Estimates, from a fitted model

Columns: ML-estimated band gap [electron-volts]; ML-estimated bulk modulus [GPa]
LaO0.2P0.8S4 | 3.44 45.6
Ca0.8Sr0.2CrP2O8 (space group C2/m) | 2.00 83
Sr3Fe2O5H2 | 1.67 84
In0.77Ga0.23CuSe2 | 1.12 58
Ta0.04Mo0.96Se3 | 1.02 30.4
BiSbSe2S | 0.71 39.8
TlBr3 (space group R-3) | 2.11 12.8
Hg0.85Zn0.15Te | 0.14 44.2
Fe2ClIO2 | 1.86 34.2
ZnCu2Hg2Te5 | 0.52 46.9
RbK0.94Cs0.06S | 2.95 20.1
In2B(VO4)3 | 2.93 69
K1.8Cu0.2Au3Cl9 | 1.73 14.6
Bi4Ge0.68Si2.32O12 | 4.21 72
KGaTe2 | 1.65 19.9
Eu2Ge2Zn0.15Fe0.85S6O | 2.15 51